ML-r²SCAN+rVV10 predicts that 46.8Nb$_2$O$_5$·14.5La$_2$O$_3$·22.6GeO$_2$·16.1ZnO glass (remark: a learned potential made the glass) has a density of 4.9 g/cm3. ML-r²SCAN+rVV10 gives amorphous As82Zn18 oxide (remark: a learned potential made the glass) a density of 4.3 g/cm3. ML-r²SCAN+rVV10 predicts that Si$_{11}$Se$_{53}$S$_{36}$ glass (remark: a learned potential made the glass) has a density of 3.2 g/cm3. ML-r²SCAN+rVV10 predicts that Si$_{0.64}$Al$_{0.33}$Hf$_{0.03}$O$_{1.015}$N$_{0.547}$ glass (remark: a learned potential made the glass) has a density of 3.1 g/cm3. ML-r²SCAN+rVV10 predicts that 64.1ZnO·25.4ZrO$_2$·10.5Al$_2$O$_3$ glass (remark: a learned potential made the glass) has a density of 5.0 g/cm3. ML-r²SCAN+rVV10 predicts that amorphous Ca52Y24Si24 oxynitride with 40% N (remark: a learned potential made the glass) has a density of 3.5 g/cm3. ML-r²SCAN+rVV10 gives 40.6Ta$_2$O$_5$·55.1BaO·4.3Sc$_2$O$_3$ glass (remark: a learned potential made the glass) a density of 6.7 g/cm3. ML-DFT-r2SCAN gives amorphous Hf45Co35P15Si5 (remark: a learned potential made the glass) a density of 11.5 g/cm3. ML-r²SCAN+rVV10 gives La$_{38}$Nb$_{33}$Se$_{29}$ glass (remark: a learned potential made the glass) a density of 6.5 g/cm3. ML-r²SCAN+rVV10 gives amorphous Sn39Pb35Si26 oxide (remark: a learned potential made the glass) a density of 6.1 g/cm3. ML-r²SCAN+rVV10 gives amorphous Al65Si35 oxynitride with 24% N (remark: a learned potential made the glass) a density of 3.0 g/cm3. ML-r²SCAN+rVV10 predicts that Si$_{0.67}$Ca$_{0.2}$Al$_{0.13}$O$_{0.998}$N$_{0.491}$ glass (remark: a learned potential made the glass) has a density of 2.8 g/cm3. ML-r²SCAN+rVV10 gives Ge$_{42}$As$_{40}$Se$_{18}$ glass (remark: a learned potential made the glass) a density of 4.9 g/cm3. ML-r²SCAN+rVV10 predicts that Ge$_{19}$As$_{37}$Te$_{44}$ glass (remark: a learned potential made the glass) has a density of 5.2 g/cm3. ML-r²SCAN+rVV10 gives Zr$_{0.58}$Ba$_{0.28}$La$_{0.14}$O$_{0.774}$N$_{0.584}$ glass (remark: a learned potential made the glass) a density of 5.4 g/cm3. ML-r²SCAN+rVV10 gives amorphous Ti67Zr33 oxide (remark: a learned potential made the glass) a density of 4.5 g/cm3. ML-r²SCAN+rVV10 gives Y$_5$As$_{15}$Se$_{80}$ glass (remark: a learned potential made the glass) a density of 4.4 g/cm3. ML-r²SCAN+rVV10 predicts that 72.8TiO$_2$·15.6Al$_2$O$_3$·11.6HfO$_2$ glass (remark: a learned potential made the glass) has a density of 4.4 g/cm3. ML-r²SCAN+rVV10 gives 67.5ZrO$_2$·32.5Y$_2$O$_3$ glass (remark: a learned potential made the glass) a density of 5.4 g/cm3. ML-r²SCAN+rVV10 predicts that Zr$_{0.77}$Hf$_{0.23}$O$_{0.858}$N$_{0.761}$ glass (remark: a learned potential made the glass) has a density of 6.6 g/cm3. ML-r²SCAN+rVV10 predicts that amorphous Al80Ga20 oxide (remark: a learned potential made the glass) has a density of 3.6 g/cm3. ML-DFT-r2SCAN gives amorphous La77Co18Si5 (remark: a learned potential made the glass) a density of 6.4 g/cm3. ML-DFT-r2SCAN gives glassy Fe$_{68}$Hf$_8$P$_{24}$ (remark: a learned potential made the glass) a density of 7.9 g/cm3. ML-r²SCAN+rVV10 predicts that amorphous Si32Ga30W21Zn17 oxide (remark: a learned potential made the glass) has a density of 4.4 g/cm3. ML-r²SCAN+rVV10 predicts that 42.9P$_2$O$_5$·48.6ZnO·8.6GeO$_2$ glass (remark: a learned potential made the glass) has a density of 3.2 g/cm3. ML-r²SCAN+rVV10 predicts that amorphous La73Si23Ga4 oxide (remark: a learned potential made the glass) has a density of 5.6 g/cm3. ML-DFT-r2SCAN predicts that glassy Fe$_{67}$Ta$_9$B$_{24}$ (remark: a learned potential made the glass) has a density of 8.7 g/cm3. ML-r²SCAN+rVV10 predicts that (B$_2$O$_3$)$_{0.87}$(Y$_2$O$_3$)$_{0.13}$ glass (remark: a learned potential made the glass) has a density of 2.6 g/cm3. ML-DFT-r2SCAN predicts that Mo$_{54}$B$_{37}$Se$_9$ glass (remark: a learned potential made the glass) has a density of 8.1 g/cm3. ML-r²SCAN+rVV10 gives 47.8SiO$_2$·41.1MgO·11.1B$_2$O$_3$ glass (remark: a learned potential made the glass) a density of 2.5 g/cm3. ML-r²SCAN+rVV10 predicts that Ga$_{31}$Ge$_8$Te$_{40}$Se$_{21}$ glass (remark: a learned potential made the glass) has a density of 5.2 g/cm3. ML-DFT-r2SCAN predicts that glassy Fe$_{51}$Co$_{37}$Y$_{12}$ (remark: a learned potential made the glass) has a density of 7.4 g/cm3.